Estimates, from a fitted model

We study Sr2NbGdO6, whose ML-estimated ion-clamped dielectric constant is 4.6.